Estimated by a model fitted to DFT

compound	symmetry	case	theory	result
Si	-	Pt–La complex (Pt_Si–La_Si)	ML-HSE06	binding energy E_b (neutral pair from neutral constituents, energy released on pairing) 1.39 eV
hexagonal La₂O₃	P3̄m1, No. 164	Zr–S complex (Zr_La–S_O)	surrogate HSE06	binding energy E_b ((S_O-Zr_La)⁷⁺ from S_O⁶⁺ + Zr_La⁺, energy released on pairing) 0.37 eV
4H-SiC	P63mc	Al on C's site next to N on Si's site	ML-HSE06	binding energy E_b ((Al_C-N_Si)⁻ from Al_C⁻ + N_Si⁰, energy released on pairing) 2.14 eV
2H-MoS2	P63/mmc	Sb on Mo's site next to interstitial F	estimated HSE06	binding energy E_b ((Sb_Mo-Fᵢ)²⁻ from Sb_Mo⁻ + Fᵢ⁻, energy released on pairing) -0.37 eV
InGaZnO4	P2/m	P on O's site next to interstitial O, an ordered alloy	ML-HSE06	binding energy E_b (neutral pair from neutral constituents, energy released on pairing) 1.12 eV
wurtzite BeO	P6₃mc, No. 186	Li–B complex (Liᵢ–B_Be)	ML-estimated HSE06	binding energy E_b (Fermi energy at the valence band edge, energy released on pairing) -0.75 eV
monoclinic ZrO₂	P2₁/c, No. 14	Li–C complex (Liᵢ–C_Zr)	ML-HSE06	binding energy E_b ((C_Zr-Liᵢ)³⁺ from C_Zr²⁺ + Liᵢ⁺, energy released on pairing) 0.84 eV
CuAu-I ordered InGaAs₂	P4̄m2, No. 115	Cd–Ba complex (Cd_Ga–Ba_In), chemically ordered alloy	ML-HSE06	binding energy E_b ((Ba_In-Cd_Ga)⁰ from Ba_In⁺ + Cd_Ga⁻, energy released on pairing) 0.3 eV
GaN	-	Li–Mo complex (Liᵢ–Mo_Ga)	surrogate HSE06	binding energy E_b ((Mo_Ga-Liᵢ)³⁺ from Mo_Ga²⁺ + Liᵢ⁺, energy released on pairing) -0.83 eV
sapphire (Al₂O₃)	-	Nb–C complex (Nb_Al–C_Al)	ML-HSE06	binding energy E_b (neutral pair from neutral constituents, energy released on pairing) 2.24 eV
2H-WSe₂	-	Si–C complex (Si_W–C_Se)	surrogate HSE06	binding energy E_b ((C_Se-Si_W)²⁻ from C_Se⁻ + Si_W⁻, energy released on pairing) 0.07 eV
α-SnO	P4/nmm, No. 129	Te–Te complex (Te_O–Te_O)	ML-estimated HSE06	binding energy E_b ((Te_O-Te_O)²⁺ from Te_O⁰ + Te_O⁰ + 2 h⁺, energy released on pairing) 0.43 eV